SrMgS2 in R-3m was studied in ML-r²SCAN+rVV10, where its shear modulus μ equals 39.4 GPa.

The (001) surface of Sr3OsO6 in P-1 was studied in ML-r²SCAN, where its E_surf equals 0.80 J/m².

Within ML-HSE06+SOC, a Ga₀.₆₈₇₅In₀.₃₁₂₅Sb/InSb₀.₁₂₅As₀.₈₇₅ heterostructure (substrate: In₀.₁₂₅Al₀.₈₇₅Sb(001)) (remark: this method failed a lab check) is found to have a conduction-band offset (InAs₀.₈₇₅Sb₀.₁₂₅ minus In₀.₃₁₂₅Ga₀.₆₈₇₅Sb) of -0.70 eV.

Within ML-r²SCAN+rVV10 with HSE06 band edges, Al vacancy in AlSbTe3 in Pnma (in the growth that favours it most) (remark: further charges may be stable) is found to have a defect formation energy E^f for a mid-gap Fermi level of 0.88 eV.

the Ti-terminated orthorhombic perovskite-type CaTiO₃ (010)/Zn (0001) interface was studied in ML-r²SCAN+rVV10 (remark: this method failed a lab check), where its work of separation equals 0.68 J/m².

Within ML-DD-RSH-CAM, Na vacancy in K2NaScF6 in Fm-3m (remark: further charges may be stable) is found to have a (0/+) CTL above the VBM of 2.42 eV.

Within ML-r²SCAN+rVV10, Cd(0001) on SrF2(111) (fluorite structure) (remark: this method failed a lab check) is found to have a work of separation of 0.35 J/m².

The (1 0 1̄) surface of Sc₂Zr₃Ge₄ in P2₁/c, No. 14 was studied in ML-RPBE, where its adsorption energy of atomic nitrogen at the GGA-RPBE level equals -1.70 eV.

the hexagonal AlN (0001)A/cubic GaAs (111)A interface, lattice match 2 was studied in ML-r²SCAN+rVV10 with HSE06 band edges, where its valence-band offset (AlN minus GaAs) equals -2.42 eV.

S-Ge-Sb glass (18 at.% Ge and 16 at.% Sb, balance S) was studied in ML-r²SCAN+rVV10 (remark: a learned potential made the glass), where its density equals 3.18 g/cc.

Within ML-r²SCAN, In and Ni on each other's sites in NiIn in P213 (charge: 0) is found to have an antisite pair formation energy (nearby sites) of 1.67 eV.

Within ML-r²SCAN+rVV10, the rhombohedral perovskite-type LaAlO₃ (101̄4)/Au (111) interface (remark: this method failed a lab check) is found to have a work of separation of 0.83 J/m².

Within ML-r²SCAN, amorphous Si56La31Ti13 oxide (remark: a learned potential made the glass) is found to have a static k value of 11.5.

an In₀.₃₁₂₅Al₀.₆₈₇₅As₀.₃₇₅Sb₀.₆₂₅/AlSb₀.₅₆₂₅As₀.₄₃₇₅ heterostructure (substrate: InP(001)) was studied in ML-HSE06+SOC (remark: this method failed a lab check), where its conduction-band offset (AlAs₀.₄₃₇₅Sb₀.₅₆₂₅ minus In₀.₃₁₂₅Al₀.₆₈₇₅As₀.₃₇₅Sb₀.₆₂₅) equals -0.09 eV.

Within ML-r²SCAN+rVV10, NbTeCl₃ in C2/c, No. 15 is found to have an enthalpy of formation of -1.30 eV atom⁻¹.

the Pb-terminated tetragonal perovskite-type PbTiO₃ (100)/Re (0001) interface was studied in ML-r²SCAN+rVV10 with HSE06 band edges, where its φBn equals 0.89 eV.